Estimates, from a fitted model

Each compound, then its ML-estimated volume modulus [GPa]
Ge2H8Na2NiO10: 48.2
W0.98Mo0.02C: 398
K5Si2H13: 16.7
Ti3N: 165
KVNiO4: 61
Cs0.664K0.166Fe1.72Se2: 21.2
Ta2.8V1.2N5: 273
CaBi4S7: 44.3